Machine-learning estimates for known or invented materials (not first-principles results)

orthorhombic Sc2S3 (space group Fddd, No. 70), zirconium atom occupying a scandium lattice site (Zr_Sc) by an ML model of the study of a defect (r²SCAN, against HSE06's band edges, with one trapped carrier's self-interaction removed) (remark: further charges may be stable) → ΔHf of the defect at EF = E_VBM + Eg/2 in its most favorable growth limit -0.72 eV
cubic SrO (space group Fm-3m, No. 225), lithium atom occupying a strontium lattice site (Li_Sr), in the growth limit that most favours this defect by ML-r²SCAN with HSE06 band edges (remark: further charges may be stable) → formation energy with the Fermi level at midgap 0.37 eV
orthorhombic ZnSnN2 (space group Pna21, No. 33), silicon atom occupying a nitrogen lattice site (Si_N) by an ML model of the study of a defect (r²SCAN, against HSE06's band edges) (remark: further charges may be stable) → ΔHf of the defect at EF = E_VBM + Eg/2 in its most favorable growth limit 5.52 eV
monoclinic Pb3ZrTi2O9 (space group Cm, No. 8), nitrogen atom occupying an oxygen lattice site (N_O), in the growth limit that most favours this defect by ML-r²SCAN with HSE06 band edges (remark: further charges may be stable) → formation energy with the Fermi level at midgap 2.60 eV
orthorhombic Al2TeS2 (space group Immm, No. 71), hydrogen interstitial (H_i) by an ML model of the study of a defect (r²SCAN+rVV10, against HSE06's band edges) (remark: further charges may be stable) → ΔHf of the defect at EF = E_VBM + Eg/2 in its most favorable growth limit 1.41 eV
monoclinic Ba2Mg3F10 (space group C2/m, No. 12), sulfur atom occupying a fluorine lattice site (S_F), in the growth limit that most favours this defect by ML-r²SCAN with HSE06 band edges (remark: further charges may be stable) → formation energy with the Fermi level at midgap 2.95 eV
triclinic Y4Zr3O12 (space group P-1, No. 2), oxygen vacancy (V_O), in the growth limit that most favours this defect by ML-r²SCAN with HSE06 band edges (remark: further charges may be stable) → formation energy with the Fermi level at midgap -1.23 eV
monoclinic Al2O3 (space group C2/m, No. 12), carbon atom occupying an aluminum lattice site (C_Al) by an ML model of the study of a defect (r²SCAN, against HSE06's band edges) (remark: further charges may be stable) → ΔHf of the defect at EF = E_VBM + Eg/2 in its most favorable growth limit 3.67 eV
rhombohedral CdIn4As4Se (space group R3m, No. 160), copper interstitial (Cu_i) by an ML model of the study of a defect (r²SCAN+rVV10, against HSE06's band edges) (remark: further charges may be stable) → ΔHf of the defect at EF = E_VBM + Eg/2 in its most favorable growth limit 0.71 eV
rhombohedral NaVF6 (space group R-3, No. 148), silicon atom occupying a vanadium lattice site (Si_V), in the growth limit that most favours this defect by ML-r²SCAN with HSE06 band edges (remark: further charges may be stable) → formation energy with the Fermi level at midgap 1.27 eV
orthorhombic BaB4O7 (space group Pmn21, No. 31), potassium atom occupying a barium lattice site (K_Ba), in the growth limit that most favours this defect by ML-r²SCAN with HSE06 band edges (remark: further charges may be stable) → formation energy with the Fermi level at midgap -1.21 eV
monoclinic Cu2MgWO6 (space group P21/c, No. 14), magnesium antisite on the tungsten site (Mg_W), in the growth limit that most favours this defect by ML-r²SCAN with HSE06 band edges (remark: further charges may be stable) → formation energy with the Fermi level at midgap 3.93 eV
monoclinic Y3NiHfN5 (space group P21/c, No. 14), chromium atom occupying an yttrium lattice site (Cr_Y) by an ML model of the study of a defect (r²SCAN, against HSE06's band edges) (remark: further charges may be stable) → ΔHf of the defect at EF = E_VBM + Eg/2 in its most favorable growth limit 2.20 eV
monoclinic CaZnSi2O6 (space group C2/c, No. 15), chlorine atom occupying an oxygen lattice site (Cl_O), in the growth limit that most favours this defect by ML-r²SCAN with HSE06 band edges (remark: further charges may be stable) → formation energy with the Fermi level at midgap 1.89 eV
Mg2C3 (space group Pnnm), interstitial Na by an ML model of the study of a defect (r²SCAN, against HSE06's band edges) (remark: further charges may be stable) → ΔHf of the defect at EF = E_VBM + Eg/2 in its most favorable growth limit 1.14 eV
Bi25GaO39 (space group P1), Pb on Bi's site, in the growth that favours it most by ML-r²SCAN with HSE06 band edges (remark: further charges may be stable) → formation energy with the Fermi level at midgap 0.13 eV
orthorhombic Be4Se3Te (space group Pmn21, No. 31), hydrogen interstitial (H_i) by an ML model of the study of a defect (r²SCAN, against HSE06's band edges) (remark: further charges may be stable) → ΔHf of the defect at EF = E_VBM + Eg/2 in its most favorable growth limit 1.85 eV
rhombohedral Sb2Se3 (space group R-3m, No. 166), hydrogen interstitial (H_i) by an ML model of the study of a defect (r²SCAN+rVV10, against HSE06's band edges) (remark: further charges may be stable) → ΔHf of the defect at EF = E_VBM + Eg/2 in its most favorable growth limit 1.36 eV
PtF4 (space group Fdd2), interstitial Ga, in the growth that favours it most by ML-r²SCAN with HSE06 band edges (remark: further charges may be stable) → formation energy with the Fermi level at midgap 2.80 eV
Ag2CdSiTe4 (space group I-42m), P on Si's site, in the growth that favours it most by ML-r²SCAN+rVV10 with HSE06 band edges (remark: further charges may be stable) → formation energy with the Fermi level at midgap 1.39 eV
orthorhombic LaTmS3 (space group Pnma, No. 62), hydrogen interstitial (H_i) by an ML model of the study of a defect (r²SCAN+rVV10, against HSE06's band edges) (remark: further charges may be stable) → ΔHf of the defect at EF = E_VBM + Eg/2 in its most favorable growth limit 1.20 eV
tetragonal Ag2GaInS4 (space group I-4, No. 82), silver vacancy (V_Ag), in the growth limit that most favours this defect by ML-r²SCAN with HSE06 band edges (remark: further charges may be stable) → formation energy with the Fermi level at midgap 0.32 eV
rhombohedral MoTe2 (space group R3m, No. 160), niobium atom occupying a molybdenum lattice site (Nb_Mo), in the growth limit that most favours this defect by ML-r²SCAN+rVV10 with HSE06 band edges (remark: further charges may be stable) → formation energy with the Fermi level at midgap -0.25 eV
In6Se7 (space group P21/m), N on Se's site, in the growth that favours it most by ML-r²SCAN+rVV10 with HSE06 band edges (remark: further charges may be stable) → formation energy with the Fermi level at midgap 2.43 eV